Learned estimates of DFT results for real and hypothetical materials (not simulated directly).

crystal  functional  remark  work of interfacial separation [J m⁻²]
F-43m InP(100)/Pm-3m CuAu3(100) junction  ML-r²SCAN+rVV10  this method failed a lab check  2.37
R-3m Bi2Te3(0001)/Pa-3 RuTe2(100) junction  ML-r²SCAN+rVV10  this method failed a lab check  0.47
Fm-3m BaSe(100)/P6_3/mmc AgCoO2(0001) junction  ML-r²SCAN+rVV10  this method failed a lab check  1.25
Cm B4C(010)/Fm-3m Ni(111) junction  ML-r²SCAN+rVV10  this method failed a lab check  4.21
I4/mmm In(110) on P63/mmc MnTe(10-10)  ML-r²SCAN+rVV10  this method failed a lab check  0.53
Fm-3m LaS(100)/P6_3/mmc MoTe2(0001) junction  ML-r²SCAN+rVV10  this method failed a lab check  0.81
P-4m2 Si3Ge(112) [diamond structure (110)]/Cmm2 V2MoO8(010) junction  ML-r²SCAN+rVV10  this method failed a lab check  2.55
Fd-3m ScNi2(110)/P6_3mc CdSe(10-10) junction  ML-r²SCAN+rVV10  this method failed a lab check  1.94
P4_2/mnm V8N(100)/Fm-3m AgCl(100) junction, lattice match 2  ML-r²SCAN+rVV10  this method failed a lab check  2.55
Im-3m Cs(110)/Pnma NiSi(111) junction  ML-r²SCAN+rVV10  this method failed a lab check  1.20
I-42d CdSnP2(100)/P-1 Nb2Se9(010) junction  ML-r²SCAN+rVV10  this method failed a lab check  0.76
Fm-3m Cs2TeBr6(100) on P63mc InN(10-10)  ML-r²SCAN+rVV10  this method failed a lab check  0.38
P6_3/mmc MoTe2(0001)/P6_322 CaTa4O11(10-12) junction  ML-r²SCAN+rVV10  this method failed a lab check  0.41
P-6m2 MoP(0001)/P-62m Pt2Ge(11-21) junction  ML-r²SCAN+rVV10  this method failed a lab check  4.45
Pm-3m ErMg(110)/F-43m CdS(110) junction  ML-r²SCAN+rVV10  this method failed a lab check  2.17
P42/mnm TiO2(110) on R-3c Cr2O3(0001)  ML-r²SCAN+rVV10  this method failed a lab check  1.08
Fd-3m LaNi2(111) on P-3m1 SrMg2Bi2(0001)  ML-r²SCAN+rVV10  this method failed a lab check  1.64
Fm-3m NaCl(100) on I4/mmm Ca2ZnN2(001)  ML-r²SCAN+rVV10  this method failed a lab check  0.44
Pm-3m Pd3Sn(111) on Cm ScAl3N4(010) [wurtzite (11-20)]  ML-r²SCAN+rVV10  this method failed a lab check  1.67
Pnma NiSi(011)/P6_3/mmc Li3P(0001) junction  ML-r²SCAN+rVV10  this method failed a lab check  1.33
Fm-3m K2SiF6(111)/Pm-3m Sc3InN(110) junction  ML-r²SCAN+rVV10  this method failed a lab check  0.68
I4/mmm Gd2BiO2(001)/Ia-3 Dy2O3(110) junction  ML-r²SCAN+rVV10  this method failed a lab check  1.43
P212121 GeF2(100) on P42/mnm SnO2(100)  ML-r²SCAN+rVV10  this method failed a lab check  0.77
P-3m1 PtS2(0001)/I-42d CuInSe2(101) junction  ML-r²SCAN+rVV10  this method failed a lab check  0.25